Learned estimates of DFT results for real and hypothetical materials

Q: What does ML-r²SCAN give for the (112) face of Sc$_4$Al$_6$Co$_3$NiIr in I-4m2?
A: The workfunction is 3.9 eV.

Q: What does ML-r²SCAN give for the (0001) surface of Al15Co16B2Os in R-3m?
A: The workfunction is 4.8 eV.

Q: What does ML-r²SCAN give for the (100) face of Ta$_3$NbC in C2/m?
A: The workfunction is 4.4 eV.

Task: estimate the ML-r²SCAN result for the (113) face of Pd$_5$RuP in P4/mmm.
Answer: workfunction 4.9 eV